* NiMnS2 (I-42d): ML-r²SCAN cell volume per atom 18 A^3/atom
* CaRh6Al12 (I4_1/a): ML-r²SCAN cell volume per atom 16 A^3/atom